monoclinic Ni2Pd2Pt5 (space group C2/m, monoclinic) by ML-r²SCAN → plasma frequency 4.69 eV
monoclinic IrPdZn4 (space group C2/m, monoclinic) by ML-r²SCAN → plasma frequency 6.11 eV
orthorhombic Y3InTe (space group Cmcm, orthorhombic) by ML-r2SCAN+rVV10 → plasma frequency 2.38 eV
trigonal Sr3Mn2WO9 (space group P-3m1, trigonal) by ML-r2SCAN+U → plasma frequency 1.03 eV
hexagonal Ga3RhAl3Sn2 (space group P-62m, hexagonal) by ML-r²SCAN → plasma frequency 5.47 eV
orthorhombic ordered Ba0.5Ca0.5Sn (space group Cmcm, orthorhombic) by ML-r²SCAN → plasma frequency 1.92 eV
Tb5Mg24 (space group I-43m) by ML-r²SCAN → plasma frequency 2.52 eV
trigonal Ba2SrGa2 (space group P3m1, trigonal) by ML-r²SCAN → plasma frequency 1.56 eV
rhombohedral Li6PdZn2 (space group R-3m, rhombohedral) by ML-r²SCAN → plasma frequency 5.89 eV
trigonal Ba2Ag4Hg6Pd3Au (space group P3m1, trigonal) by ML-r²SCAN → plasma frequency 4.14 eV
tetragonal YNiIrSi2 (space group I-4m2, tetragonal) by ML-r²SCAN → plasma frequency 4.24 eV
orthorhombic Fe3Ru5 (space group Cmmm, orthorhombic) by ML-r²SCAN → plasma frequency 3.49 eV